Learned estimates of DFT results (not calculations)

When the (001) surface plane of CsRbBi2 intermetallic (P2_1) (from the bulk band edges) is calculated with ML-r²SCAN+rVV10, the ionization potential (IP) is 2.1 eV.
We ran ML-r²SCAN+rVV10 on the (111) surface of MgScInTe3 (Cmcm) (from the bulk band edges) and found that its ionization potential (IP) is 4.7 eV.
We ran ML-HSE06 on the (10-1) surface plane of Ba2SiTe2Se2 (P2_1/m) (from the bulk band edges) and found that its ionization potential (IP) is 4.4 eV.
When the (110) surface plane of PbSi(PO4)2 (C2/c) (from the bulk band edges) is calculated with ML-r²SCAN, the ionization potential (IP) is 8.5 eV.
When the (001) surface plane of titanium lead sulfide TiPbS3 (Pnma) (from the bulk band edges) is calculated with ML-r²SCAN+rVV10, the ionization potential (IP) is 5.4 eV.
We ran ML-HSE06 on the (001) surface plane of Ca2Co(BO3)2 (C2/m) (from the bulk band edges) and found that its ionization potential (IP) is 5.2 eV.
When the (100) surface plane of RbRuP2O7 (P2_1/c) (from the bulk band edges) is calculated with ML-HSE06, the ionization potential (IP) is 6.4 eV.
We ran ML-r²SCAN+rVV10 on the (100) surface plane of yttrium pyrogermanate (Y2Ge2O7) (C2/m) (from the bulk band edges) and found that its ionization potential (IP) is 7.9 eV.
We ran ML-HSE06 on the (10-2) surface plane of LuSc3(BO3)4 (C2/c) (from the bulk band edges) and found that its ionization potential (IP) is 8.2 eV.
When the (100) surface of Ba2RbCoV2F14 (C2/c) (from the bulk band edges) is calculated with ML-r²SCAN+U, the ionization potential (IP) is 5.2 eV.
We ran ML-r²SCAN on the (100) surface of ZnTiN2 (Pna21) (from the bulk band edges) and found that its ionization potential (IP) is 4.7 eV.
When the (010) surface plane of nickel metasilicate (NiSiO3) (C2/c) (from the bulk band edges) is calculated with ML-r²SCAN+U, the ionization potential (IP) is 7.2 eV.